{"compound": "orthorhombic IrSSi", "space_group": "Pca21", "method": "ML-r²SCAN", "C33 [GPa]": 368}
{"compound": "orthorhombic AgMg3Rh2", "space_group": "Cmmm", "method": "ML-r²SCAN", "C33 [GPa]": 164}
{"compound": "monoclinic Ca3LaLi4Ni4Pd2", "space_group": "Cm", "method": "ML-r²SCAN", "C33 [GPa]": 76}
{"compound": "tetragonal InPPd5", "space_group": "P4/mmm", "method": "ML-r²SCAN", "C33 [GPa]": 257}